Estimated by a model fitted to DFT

We ran ML-estimated HSE06 on substitutional W on the Hf site and Nb substituting for Hf side by side in ferroelectric orthorhombic HfO2 (remark: shallow levels aren't counted) and found that its transition level below conduction band (+3/+2) is 3.14 eV.